| Compound | Space group | Method | Result |
|---|---|---|---|
| Cd25Cu18P27 | No. 63 | ML-r2SCAN+rVV10 | elastic constant (C33) 132 GPa |
| MnPt6Ge | P4/mmm | ML-r2SCAN | Young's modulus 189 GPa |